Estimated by a model fitted to DFT

We ran ML-estimated HSE06 on Te at a site normally held by Si with Mg substituting for Si as its nearest neighbour in 4H-SiC and found that its binding energy of the pair in charge state 0 is 1.83 eV. We ran ML-predicted HSE06 on In atom at an interstitial site in charge state +1 in HfO2 (monoclinic) and found that its migration enthalpy is 2.2 eV. We ran surrogate HSE06 on the 1NN complex of a single Mg atom replacing Al with Be on the Al sublattice in θ-Al2O3 (space group C2/m) and found that its binding energy evaluated at the conduction band's bottom is -0.49 eV. We ran estimated HSE06 on a nearest-neighbor pair of a carbon interstitial and titanium replacing a gallium atom in β-Ga2O3 (space group C2/m) and found that its binding energy (positive if they attract) (Ti_Ga(+1) + C_i(+2) → Ti_Ga–C_i(+3)) is -0.78 eV.